Predictions of a model fitted to DFT

- PdZn on AlN(0001): ML-r2SCAN with HSE06 band edges (remark: this method failed a lab check) electron barrier 2.74 eV
- TaS$_{2}$–SiGe (100) interface: ML-r2SCAN with HSE06 band edges (remark: this method failed a lab check) electron barrier 0.50 eV
- WIr3 on Ga2AsSb(001): ML-r2SCAN with HSE06 band edges (remark: this method failed a lab check) electron barrier 0.16 eV
- PdGa5 on AlGaAs2(110): ML-r2SCAN with HSE06 band edges (remark: this method failed a lab check) electron barrier 1.06 eV